Estimates for ideal, clean interfaces

ML-r2SCAN+rVV10 run on Pm-3m Ti3AlN(100)/P213 CoSi(100) interface finished: work of separation = 3.3 J/m²